* Sr₂BC₂ (space group Pnma, No. 62): ML-r2SCAN+rVV10 formation energy -0.2 eV/atom
* amorphous (Nb₂O₅)₀.₆₇(Ga₂O₃)₀.₁₁₆(ZnO)₀.₂₁₄: ML-r2SCAN+rVV10 (remark: a learned potential made the glass) Young's modulus 71 GPa
* AgAuSe (space group Pnma, No. 62): ML-DFT-r2SCAN estimated band gap 0.5 eV
* crystalline Ta3NbC4 on amorphous ZrO2: ML-DFT-r2SCAN (remark: a learned potential made the glass) unrelaxed work of separation 2.0 J/m²
* NdHf₂Sb₃Te(110) surface (space group Cc, No. 9): ML-r2SCAN+rVV10 surface energy 1.0 J/m2
* Rb₂W₂O₇ (space group Cmc2₁, No. 36): ML-DFT-r2SCAN electronic permittivity 3.9
* K₃Ca₂PaSe₆ (space group C2/m, No. 12): ML-DFT-HSE06 estimated band gap 2.9 eV
* FeRhTeO₆ (space group P4₂nm, No. 102): ML-DFT-r2SCAN mean lattice thermal conductivity with one isotope of each element at 300 K by the Boltzmann equation in r2SCAN 26 W/(m K)
* CdSiSe₃ (space group P222₁, No. 17): ML-r2SCAN+rVV10 formation energy -0.6 eV/atom
* amorphous P76Al15B9 oxynitride with 35% N: ML-r2SCAN+rVV10 (remark: a learned potential made the glass) formation energy -1.9 eV/atom
* KLuS₂ (101̄4) on an Y₂SiO₅ (201̄) substrate: ML-r2SCAN+rVV10 (remark: this method failed a lab check) work of separation 1.0 J/m²
* Al₃GaP₄ (space group I4̄2m, No. 121): ML-DFT-r2SCAN shear modulus 52 GPa